Surrogate-model predictions

Compound  Method  Remark  Ideal work of separation [J/m²]
I41/amd Mo2N(001) on P-62m TaN(10-10)  estimated r²SCAN+rVV10  -  3.6
Pmn21 WTe2(001) on P4/mmm PdHg(101)  estimated r²SCAN+rVV10  -  0.8
tetragonal tungsten disilicide (001) covered by β′-TaRu(101)  estimated r²SCAN+rVV10  -  4.4
orthorhombic indium monosulfide (101) covered by hexagonal palladium monotelluride (101̄0)  estimated r²SCAN+rVV10  this method failed a lab check: work of separation  0.4
tetragonal RuIn₃(001) covered by orthorhombic dicobalt silicide (100)  estimated r²SCAN+rVV10  this method failed a lab check: work of separation  3
hexagonal BaAgSb(0001) covered by trigonal SrMg₂N₂(0001)  estimated r²SCAN+rVV10  -  0.4
orthorhombic silicon diselenide (110) covered by cubic zinc ferrite (100)  estimated r²SCAN+rVV10  -  0.4
orthorhombic diniobium carbide (011) covered by AlB2-type yttrium disilicide (101̄0)  estimated r²SCAN+rVV10  -  2.6